Rough figures, taken from calculations and perturbed at random

monoclinic InGaZnO4 (indium gallium zinc oxide) (P2/m, no. 10), Mg-O pair (Mg_Zn–O_i), ordered alloy structure by approximate HSE -> ε(2+/+) − E_v 0.02 eV
β-trisilicon tetranitride, Mg-O pair (Mg_Si–O_i) by approximate HSE (remark: Mg_Si–O_i(0) can rearrange into a lower defect; Mg_Si–O_i can rearrange into a lower defect) -> ε(0/−) − E_v 1.01 eV
wurtzite AlN (P63mc), Hf on Al's site next to interstitial H by approximate HSE (remark: at or just beyond a band edge in HSE06) -> ε(−/2−) − E_v 5.4 eV
HfZrO4 (Pc), N on O's site next to N on O's site, an ordered alloy by approximate HSE -> ε(2+/+) − E_v 2.58 eV